1. crystalline W3Nb on a-HfO2: ML-DFT (r2SCAN) (remark: a learned potential made the glass) unrelaxed work of separation 3.09 J/m²
2. Sn(100) [I41/amd] grown on Cu2O(110) [Pn-3m]: ML-r2SCAN+rVV10 (remark: this method failed a lab check) work of separation 1.34 J/m²
3. Sc0.43Si0.34Ti0.23O1.785 glass: ML-r2SCAN+rVV10 (remark: a learned potential made the glass) formation energy -3.37 eV/atom
4. amorphous Si81P15Al4 oxide: ML-r2SCAN+rVV10 (remark: a learned potential made the glass) density 2.27 g/cm³
5. CaPdIn3 in Pnma, neutral palladium-site vacancy (V_{Pd}), Pd-rich: ML-DFT (r2SCAN) formation energy 1.76 eV
6. ZnAl2Se4(100) [I-4] with a CuAlO2(01-12) [R-3m] overlayer: ML-r2SCAN+rVV10 with HSE06 band edges valence offset (film less substrate) 1.56 eV
7. ScTi2Mn in Fmm2: ML-DFT (r2SCAN) phonon-limited resistivity at 300 K 91 μΩ cm
8. CdAlSbTe in Pca21, at 300 K: ML-DFT (r2SCAN) isotopically pure lattice thermal conductivity 4.8 W/(m K)
9. Ga0.58Si0.42O1.71 glass: ML-r2SCAN+rVV10 (remark: a learned potential made the glass) Young's modulus 76 GPa
10. TaN(10-11) [P-62m] grown on Ba2OTe(001) [P4/nmm]: ML-r2SCAN+rVV10 (remark: this method failed a lab check) work of separation 0.85 J/m²
11. monolayer BiOCl on Tl(0001): ML-r2SCAN+rVV10 with HSE06 band edges (remark: this method failed a lab check) electron barrier -0.42 eV
12. Er2ZnGa2Te3S4 in C2: ML-DFT (r2SCAN) (remark: without LO-TO splitting) highest zone-center phonon 354 cm⁻¹